Estimates from a network trained on simulations for materials that may not exist:

ZnTi<sub>4</sub>Ge<sub>7</sub> (space group I-4m2), (116) slab by ML-LDA → surface energy 1.51 J/m2
Fe<sub>0.68</sub>Si<sub>0.15</sub>B<sub>0.14</sub>Ta<sub>0.03</sub> glass by ML-r²SCAN (remark: a learned potential made the glass; the modulus is about 15% above a fully relaxed glass's) → Young's modulus 172 GPa
junction between In<sub>0.375</sub>Ga<sub>0.625</sub>As<sub>0.5</sub>Sb<sub>0.5</sub> and Al<sub>x</sub>Ga<sub>1−x</sub>Sb (x = 0.9375), pseudomorphic on InAs(001) by ML-HSE06+SOC (remark: this method failed a lab check) → electron barrier from the first layer into the second 0.93 eV
FrBaVTe4 (space group Pnma), at 300 K by ML-r2SCAN+rVV10 → isotopically pure lattice thermal conductivity 0.312 W/(m K)
silicon yttrium aluminum oxynitride glass (Si<sub>0.67</sub>Y<sub>0.19</sub>Al<sub>0.14</sub>O<sub>1.649</sub>N<sub>0.124</sub>) by ML-r2SCAN with HSE06's shift (remark: a learned potential made the glass; this method failed a lab check) → estimated Tauc gap 5.99 eV
Al<sub>2</sub>CdMg<sub>2</sub>Se<sub>5</sub> (space group Imm2) by ML-r2SCAN and r2SCAN+rVV10 → static dielectric constant 8.0
K2TiHF7 (space group P21/m) by ML-r²SCAN → hole mass 27.2 m_e
Sn<sub>6</sub>Si (space group P6<sub>3</sub>/mmc) by ML-r²SCAN → formation energy 0.12 eV/atom
ZnAuSc (space group P-62m), Au_Zn + Zn_Au antisite pair, charge: 0 by ML-r²SCAN → energy to exchange two nearby atoms 0.49 eV
lead selenide (space group Fm-3m), lithium dopant on a lead site by ML-r2SCAN+rVV10 with HSE06 band edges (remark: further charges may be stable) → transition level above valence band (0/-1) 0.00 eV
InV<sub>2</sub>YO (space group P4/mmm), (110) slab by ML-r²SCAN → surface energy 1.46 J/m2
amorphous Ge55Te16S29 by ML-r2SCAN+rVV10 (remark: a learned potential made the glass) → density 4.51 g/cm³
SrBa<sub>8</sub>B<sub>6</sub>N<sub>12</sub> (space group Pm-3m) by ML-HSE → electronic permittivity 3.96
cubic YbHg(110)/cubic AlAs(110) by ML-r2SCAN+rVV10 (remark: this method failed a lab check) → work of separation 1.58 J/m²
Cu<sub>3</sub>Pt<sub>9</sub>B<sub>5</sub> (space group P-62m) by ML-r²SCAN → bulk modulus 230 GPa
MnTe3Al2 (space group P4/mmm), (110) surface by ML-r²SCAN → adsorption energy of Cl by r2SCAN -1.27 eV